# ML estimates for materials that may not exist (not simulated directly)

[ML-r2SCAN] Cs2PbSi (#88): longitudinal sound speed = 2.1 km/s
[ML-r2SCAN] La10NiPt5 (#215): interband ε2 (3 eV) = 8